Estimated by a model fitted to DFT

{"formula": "wurtzite AlN", "sg": "P63mc", "case": "O on N's site next to O on N's site", "xc": "ML-HSE06", "binding energy (positive if they attract) (O_N(+1) + O_N(+1) → O_N–O_N(+2)) [eV]": -0.59}
{"formula": "CdTe", "sg": "No. 216", "case": "carbon–vacancy pair moving on the cadmium sublattice, zinc-blende, doubly negative", "xc": "ML-r2SCAN", "migration barrier [eV]": 2.11}
{"formula": "zinc-blende Si₀.₅Ge₀.₅", "sg": "No. 216", "case": "sodium–zinc complex (Naᵢ–Zn_Ge), alloy with ordered site occupancy", "xc": "ML-predicted HSE06", "binding energy (positive if they attract) (Fermi level at the valence band's top) [eV]": 0.86}
{"formula": "ZnS", "sg": "F-43m", "case": "Be migration by the interstitial mechanism, zinc-blende, charge +2", "xc": "ML-HSE06", "migration barrier [eV]": 0.87}